Estimates, from a fitted model

# ML-estimated highest optical phonon frequency [cm⁻¹]
KRb₂YF₆, 462
Pt₀.₉₈Ni₀.₀₂, 195
Mg₀.₉₁Fe₀.₀₉O, 533
La₆Ti₂P₂H₆O₂₁, 2120
NaLaY₂S₂O₁₁, 1150
Co0.92Ir0.08, 274
AgBeLa₃O₆ (space group Pna2₁), 837
Yb₃AsO₇, 837
FeGe₀.₂Sb₂Se₀.₈, 258
Te₀.₉₆Se₀.₀₄ (space group P3₁21), 155
CsCaC₂, 1782
MoNi₂O₁₃Sr₃Y₄, 749
CuAg(SeO₄)₂, 929
NH₄SrF₃, 2462
Rb₆Re₃AgI₁₉, 201
Cs₂GeI₆, 196
MnFeO3, 646
PH₄IO₄ (space group I4₁/a), 3255
TeF2, 484
AgCO (space group R3m), 1869
BaPd₂F₆, 484
Ba₃(PS₄)₂, 592
Ca2Mg0.94Co0.06WO6, 846
BaZrTa₂S₈ (space group P-3m1), 414
LaCa3Sn, 182
SrTeW₂O₉, 999
Rb₂NaLaCl₆, 259
HoFe₃(BO₃)₄, 1314
Mg₂.₃₄Mn₃Ni₀.₆₆O₈, 666
Si₀.₀₈Sn₀.₉₂NF, 913
Rb₂Mn₃P₂H₂O₁₀, 2073
Rb₄NaAl₃F₁₄, 660